Estimates for ideal, clean interfaces

ML-predicted r2SCAN+rVV10 gives ZrH₂(112) deposited on WP₂(021) a work of separation (WoS) of 2.68 J m-2. ML-predicted r2SCAN+rVV10 gives Ru₇B₃(101̄0) deposited on HoTl(100) a work of separation (WoS) of 4.44 J m-2. ML-predicted r2SCAN+rVV10 predicts that W₂C(101) deposited on NiS(112̄0) has a work of separation (WoS) of 3.11 J m-2. ML-predicted r2SCAN+rVV10 gives Ru(101̄0) deposited on NaInSe₂(101̄4) (remark: this method failed a lab check: work of separation) a work of separation (WoS) of 1.99 J m-2. ML-predicted r2SCAN+rVV10 gives LaCuO₃(112̄0) deposited on Sc₃InN(110) a work of separation (WoS) of 5.1 J m-2. ML-predicted r2SCAN+rVV10 predicts that Ir(001) bonded to B-terminated NbB₂(0001) (aluminium diboride type) (remark: this method has passed no lab check, and failed one on pairs that react) has an interfacial cleavage energy of 5.16 J m-2. ML-predicted r2SCAN+rVV10 predicts that W₂C(010) deposited on MnIr(112) has a work of separation (WoS) of 4.49 J m-2. ML-predicted r2SCAN+rVV10 predicts that P-6m2 NbN(10-10) on Cmcm BaPd(010) has a work of separation (WoS) of 1.5 J m-2. ML-predicted r2SCAN+rVV10 predicts that Ag(110) deposited on LaGaO₃(100) (remark: this method failed a lab check: work of separation) has a work of separation (WoS) of 0.87 J m-2. ML-predicted r2SCAN+rVV10 gives TaSi₂(101̄0) deposited on Ag(110) a work of separation (WoS) of 2.21 J m-2. ML-predicted r2SCAN+rVV10 gives Gd₂BiO₂(001) deposited on BaAu₂P₄(001) (remark: this method failed a lab check: work of separation) a work of separation (WoS) of 2.43 J m-2. ML-predicted r2SCAN+rVV10 predicts that Sc(0001) bonded to YTaO₄(1̄11) (M′-fergusonite type) (remark: this method failed a lab check: a work of adhesion's change between two substrates) has an interfacial cleavage energy of 2.15 J m-2. ML-predicted r2SCAN+rVV10 gives NiSb(101̄1) deposited on PrOBr(001) (remark: this method failed a lab check: work of separation) a work of separation (WoS) of 0.49 J m-2. ML-predicted r2SCAN+rVV10 predicts that MgB₂(0001) deposited on ZnSb(001) (remark: this method failed a lab check: work of separation) has a work of separation (WoS) of 1.88 J m-2. ML-predicted r2SCAN+rVV10 predicts that AlAs(110) deposited on RbAu(110) has a work of separation (WoS) of 0.81 J m-2. ML-predicted r2SCAN+rVV10 gives NbO(100) deposited on Na(111) a work of separation (WoS) of 1.29 J m-2. ML-predicted r2SCAN+rVV10 gives TiGe₂(010) deposited on MgTi₂O₅(001) (remark: this method failed a lab check: work of separation) a work of separation (WoS) of 0.82 J m-2. ML-predicted r2SCAN+rVV10 predicts that Fd-3m Ca2Ta2O7(110) on Cmc21 BaMgF4(010) has a work of separation (WoS) of 0.51 J m-2. ML-predicted r2SCAN+rVV10 gives TiW(111) [bcc (111)] deposited on GaAs(110) (remark: this method failed a lab check: work of separation) a work of separation (WoS) of 2.88 J m-2. ML-predicted r2SCAN+rVV10 predicts that K₂UO₄(001) deposited on Sr₂TiO₄(001) has a work of separation (WoS) of 0.42 J m-2. ML-predicted r2SCAN+rVV10 gives SrHg(100) deposited on DyCl₃(021) (remark: this method failed a lab check: work of separation) a work of separation (WoS) of 1.33 J m-2. ML-predicted r2SCAN+rVV10 gives Mo(111) deposited on TaB(010) a work of separation (WoS) of 5.44 J m-2. ML-predicted r2SCAN+rVV10 gives Pm-3m Cu3Au(100) on I41/a SrWO4(001) (remark: this method failed a lab check: work of separation) a work of separation (WoS) of 0.86 J m-2. ML-predicted r2SCAN+rVV10 predicts that Ag(111) deposited on Hf₃Si₂(100) has a work of separation (WoS) of 2.42 J m-2.